Estimates from a network trained on simulations for possibly hypothetical materials

formula & space group & method & mean linear thermal expansion at 300 K by r2SCAN [10⁻⁶/K] \\
\hline
In1 K5 Mo4 O16 & C2/c & ML-r2SCAN, quasi-harmonic to first order & 19 \\
Cs1 O9 Sb4 & P1 & ML-r2SCAN, quasi-harmonic to first order & 7 \\